Machine-learning estimates, not calculations

Q: What does ML-estimated r2SCAN+rVV10 give for Fm-3m Ag(111) on C2/c ZrMo2O8(20-1) (remark: this method failed a lab check: work of separation)?
A: The work of separation (WoS) is 0.65 J/m2.

Q: What does ML-estimated r2SCAN+rVV10 give for CsCl-type TmTl (100) with a tetragonal pentatantalum trisilicide (110) overlayer?
A: The work of separation (WoS) is 3.21 J/m2.

Q: What does ML-estimated r2SCAN+rVV10 give for pentatitanium trisilicide (10−10) with a palladium (001) overlayer (remark: this method has passed no lab check, and failed one on pairs that react)?
A: The interfacial cleavage energy is 4.78 J/m2.

Task: estimate the ML-estimated r2SCAN+rVV10 result for Fm-3m Fe3Si(110) on Fm-3m Co2FeAl(110).
Answer: work of separation (WoS) 5.12 J/m2

Task: estimate the ML-estimated r2SCAN+rVV10 result for hexagonal cadmium sulfide (10-10) with a cubic zirconium carbide (100) overlayer (remark: this method failed a lab check: work of separation).
Answer: work of separation (WoS) 0.9 J/m2

Task: estimate the ML-estimated r2SCAN+rVV10 result for Fm-3m LaMg3(111) on R-3m LiPb(10-11).
Answer: work of separation (WoS) 1.64 J/m2

Task: estimate the ML-estimated r2SCAN+rVV10 result for orthorhombic vanadium monoboride (010) with a hexagonal YGa2 (10-11) overlayer.
Answer: work of separation (WoS) 3.2 J/m2

Q: What does ML-estimated r2SCAN+rVV10 give for Pm-3m PdCu3(110) on Fm-3m SnF3(110) (remark: this method failed a lab check: work of separation)?
A: The work of separation (WoS) is 1.3 J/m2.

Q: What does ML-estimated r2SCAN+rVV10 give for cubic niobium monoxide (110) with a delafossite PtCoO2 (01-12) overlayer?
A: The work of separation (WoS) is 2.5 J/m2.

Q: What does ML-estimated r2SCAN+rVV10 give for rhombohedral RbHoS2 (11-20) with a tetragonal tin (110) overlayer (remark: this method failed a lab check: work of separation)?
A: The work of separation (WoS) is 0.66 J/m2.

Q: What does ML-estimated r2SCAN+rVV10 give for Fm-3m Ag(110) on Im-3m W(100)?
A: The work of separation (WoS) is 3.13 J/m2.

Q: What does ML-estimated r2SCAN+rVV10 give for TiAl-terminated Ti3AlN (001) with an aluminum (111) overlayer (remark: this method has passed no lab check, and failed one on pairs that react)?
A: The interfacial cleavage energy is 2.43 J/m2.

Task: estimate the ML-estimated r2SCAN+rVV10 result for Fm-3m Ir(100) on R-3m Bi(0001).
Answer: work of separation (WoS) 2.8 J/m2

Task: estimate the ML-estimated r2SCAN+rVV10 result for hexagonal zinc sulfide (10-10) with a hexagonal AuSn (0001) overlayer (remark: this method failed a lab check: work of separation).
Answer: work of separation (WoS) 0.96 J/m2

Q: What does ML-estimated r2SCAN+rVV10 give for C2/m CuAl(001) on Fm-3m PmPo(100)?
A: The work of separation (WoS) is 1.67 J/m2.

Task: estimate the ML-estimated r2SCAN+rVV10 result for stannite Cu2CdSnTe4 (001) with an orthorhombic chrome carbide (001) overlayer (remark: this method failed a lab check: work of separation).
Answer: work of separation (WoS) 2.12 J/m2

Task: estimate the ML-estimated r2SCAN+rVV10 result for monoclinic Pt3Si (11-1) with a tetragonal copper dialuminide (211) overlayer.
Answer: work of separation (WoS) 3.56 J/m2

Task: estimate the ML-estimated r2SCAN+rVV10 result for Pm-3m YAg(111) on I4/m Ti5Te4(110).
Answer: work of separation (WoS) 1.28 J/m2

Task: estimate the ML-estimated r2SCAN+rVV10 result for nickel germanide (210) with a platinum (001) overlayer (remark: this method has passed no lab check, and failed one on pairs that react).
Answer: interfacial cleavage energy 3.63 J/m2

Q: What does ML-estimated r2SCAN+rVV10 give for trigonal germanium dioxide (10-10) with an orthorhombic ruthenium diphosphide (010) overlayer?
A: The work of separation (WoS) is 2.06 J/m2.

Q: What does ML-estimated r2SCAN+rVV10 give for bcc molybdenum (110) with a cubic niobium-germanium (100) overlayer?
A: The work of separation (WoS) is 4.48 J/m2.

Task: estimate the ML-estimated r2SCAN+rVV10 result for β-ThCl4 (001) with a tetragonal barium peroxide (110) overlayer.
Answer: work of separation (WoS) 0.65 J/m2

Task: estimate the ML-estimated r2SCAN+rVV10 result for I4/mcm Ta5Si3(110) on P42/n Nb3Si(110).
Answer: work of separation (WoS) 5.06 J/m2

Q: What does ML-estimated r2SCAN+rVV10 give for Im-3m Fe(100) on Fm-3m Fe3Al(110)?
A: The work of separation (WoS) is 4.65 J/m2.